Within ML-HSE06, orthorhombic In2Se4Zn (Pna2_1, orthorhombic) is found to have a predicted band gap of 1.86 eV. Within ML-r²SCAN, cubic CLu3Tl (Pm-3m, cubic) is found to have a mean linear thermal expansion at 300 K of 8.3 ppm/K. RhZn15Ge16As24Sn8 (P1) was studied in ML-r²SCAN, where its energy of formation equals -0.14 eV/atom. In0.1875Al0.8125Sb/Al0.375Ga0.625Sb on Ge(110) was studied in ML-HSE06 with spin–orbit coupling (remark: this method failed a lab check), where its hole barrier from the first layer into the second equals -0.11 eV. Within ML-r2SCAN with HSE06 band edges, Ge_Li in monoclinic CdGeLi2Se4 (Cm, monoclinic) (in the growth that favours it most) (remark: further charges may be stable) is found to have a formation energy with Fermi level in mid gap of 0.91 eV. Within ML-r²SCAN, triclinic O12P4Th (P-1, triclinic) (temperature: 300) is found to have a mean lattice thermal conductivity with one isotope of each element at 300 K by the Boltzmann equation in r2SCAN of 1.27 W/(m K). Within ML-r2SCAN+rVV10, triclinic In2K2RbSe5Y (P-1, triclinic) is found to have a shear modulus of 15.4 GPa. Within ML-r²SCAN, the (151) surface of SrY5Ag6 (Cmmm) is found to have a surface energy of 0.96 J/m2. amorphous tantalum tin oxide (Sn/(Ta+Sn) = 0.47) was studied in ML-r²SCAN (remark: a learned potential made the glass), where its static dielectric constant equals 16.2. CrThN3 (Pm-3m) was studied in ML-r²SCAN, where its bulk modulus equals 257 GPa. The Ba_Ag + Ag_Ba antisite pair in monoclinic Ag4Ba2Sr3 (P2_1/c, monoclinic) (charge: 0) was studied in ML-r²SCAN, where its energy to exchange two nearby atoms equals 1.49 eV. Within ML-r²SCAN, amorphous Ge–Te–Se (47 at.% Ge, 11 at.% Te and 42 at.% Se) (remark: a learned potential made the glass) is found to have a static dielectric constant of 21.6. monoclinic ClCs3FH (P2_1/m, monoclinic) was studied in ML-r2SCAN+rVV10, where its mean electron mass equals 0.76 m_e. Within ML-r²SCAN, a trigonal Al3Cu5Mn2Rh4(10-10) slab (P31m, trigonal) is found to have a work function of 4.47 eV. monoclinic Pd6PtTl2 (C2/m, monoclinic) was studied in ML-r²SCAN, where its plasma frequency equals 3.66 eV. Within ML-r²SCAN, triclinic Ca2F18Zn7 (P-1, triclinic) is found to have a predicted band gap of 4.80 eV.